Surrogate-model predictions

Compound & Method & Remark & Separation work [J m-2] \\
\hline
Ni₃P(110) on an AlSb(110) substrate & ML-r2SCAN+rVV10 & this method failed a lab check: work of separation & 1.7 \\